Approximate values from a learned model for real and hypothetical materials:

[ML-r²SCAN] Bi3 Cu2 F9 Mg1 in P-3m1, trigonal: hole mass = 10.1 m_e
[ML-r2SCAN+U+rVV10] Tl2Mn3Cl8 in C2/m: hole mass = 4.1 m_e
[ML-r2SCAN+rVV10] Pb6LaO7Cl in Pmmm: hole mass = 1.58 m_e
[ML-r2SCAN+U] MgFeV2O8 in P-1: hole mass = 6.8 m_e